Surrogate-model predictions

Compound & Functional & Remark & Work of separation W$_{sep}$ [J m-2] \\
\hline
film of TiS$_{2}$ (0001) on Cu$_{3}$TaTe$_{4}$ (110) & surrogate r²SCAN+rVV10 & - & 0.42 \\
P6/mmm MgB2(10-11) on Pnnm PtGe2(101) & surrogate r²SCAN+rVV10 & - & 2.36 \\
Cmcm Pd3Te2(010) on F-43m GaP(110) & surrogate r²SCAN+rVV10 & this method failed a lab check: work of separation & 1.07 \\
film of Cu$_{2}$CdSiSe$_{4}$ (110) on SrZn$_{2}$As$_{2}$ (10$\bar{1}$1) & surrogate r²SCAN+rVV10 & - & 0.45 \\
cubic Rb2PtCl6(111) covered by α-SrBr2(100) & surrogate r²SCAN+rVV10 & - & 0.36 \\
film of Te (10$\bar{1}$0) on SrMg$_{2}$As$_{2}$ (10$\bar{1}$1) & surrogate r²SCAN+rVV10 & - & 0.44 \\
Ibam SiSe2(110) on Cmce BaB2Se6(001) & surrogate r²SCAN+rVV10 & - & 0.17 \\
film of Cs (110) on BiOI (001) & surrogate r²SCAN+rVV10 & this method failed a lab check: work of separation & 0.66 \\
film of TaSi$_{2}$ (10$\bar{1}$1) on Sm (0001) & surrogate r²SCAN+rVV10 & - & 3.04 \\
film of Cs$_{2}$P$_{3}$ (001) on KHoS$_{2}$ (0001) & surrogate r²SCAN+rVV10 & - & 0.58 \\
film of LaMg (100) on TbZn (100) & surrogate r²SCAN+rVV10 & - & 2.08 \\
Zr (0001) on rutile-structured GeO$_{2}$ (100) & surrogate r²SCAN+rVV10 & this method failed a lab check: a work of adhesion's change between two substrates & 5.59 \\
film of Hf (0001) on SiS$_{2}$ (100) & surrogate r²SCAN+rVV10 & this method failed a lab check: work of separation & 2.38 \\
P63/mmc V2AlC(0001) on Cmcm LaRh(010) & surrogate r²SCAN+rVV10 & - & 2.82 \\
film of ZnO (0001)B on cubic C (111) & surrogate r²SCAN+rVV10 & - & 3.87 \\
P6/mmm YSi2(10-11) on P-6m2 WN(10-10) & surrogate r²SCAN+rVV10 & - & 1.38 \\